Properties predicted by machine learning for materials that may not exist (not calculations)

We ran ML-r2SCAN on tetragonal ordered Sr0.5Ca0.5ZrN2 in P4mm, tetragonal (calculated at 300 K) and found that its lattice thermal diffusivity αL is 1.60 mm²/s.
When tetragonal ordered Ga0.5In0.5NO4 in I-4m2, tetragonal (calculated at 300 K) is calculated with ML-r2SCAN, the lattice thermal diffusivity αL is 1.09 mm²/s.